In place of calculations or measurements, all entries below give a machine-learned model's estimate of what the named method would yield. Some random noise has been added.

Using estimated HSE06, we find that the pairing energy (isolated neutral defects minus neutral pair, positive if bound) for a complex of the Ag_i defect and a vacancy at nearest-neighbour separation in Ge (Fd-3m) is 2.9 eV.
Estimated r2SCAN puts the relaxed separation work (lower of the values for leaving the impurity on the film or on the substrate) for Rh(111) deposited over 7.5 S atoms per square nanometre on LiGaO2(010) (β-NaFeO2 structure) (remark: not checked against measurements) at 0.1 J/m².
We consider rock salt-type TiN(110) covered first with S at an areal density of 7.9 nm^-2 and then with Cu(111) (remark: not checked against measurements), for which the estimated r2SCAN relaxed interfacial work of separation is 1.44 J/m2.
We report the estimated HSE06 pairwise binding energy for one S atom in an interstitial position and a single Sn atom replacing Si in adjacent positions in the SiGe lattice (remark: all defects neutral) as about 0.24 eV.
We consider substitutional Mn on the Si site immediately neighbouring a substitutional F atom in silicon, for which the estimated HSE06 pair stabilization energy (energy saved by combining two neutral defects into a neutral complex) is 2.1 eV.
